Estimates for ideal, clean interfaces

| crystal | method | work of separation [J/m²] |
|---|---|---|
| TiRe (110) on a ThTe (100) substrate | ML-estimated r²SCAN+rVV10 | 3.84 |